BaTe$_{2}$(101)/Cu(111) interface
functional: ML-r²SCAN+rVV10
shortest distance across: 2.53 Å

CaZn$_{2}$P$_{2}$(0001)/KLaO$_{2}$(0001) interface, coincidence cell 2
functional: ML-r²SCAN+rVV10
shortest distance across: 3.32 Å

orthorhombic CaSnO$_{3}$(010)/Bi$_{2}$Al$_{4}$O$_{9}$(010) interface
functional: ML-r²SCAN+rVV10
shortest distance across: 2.13 Å

Pnma TiB(101) on Pnma Ca2Ge(001)
functional: ML-r²SCAN+rVV10
shortest distance across: 2.38 Å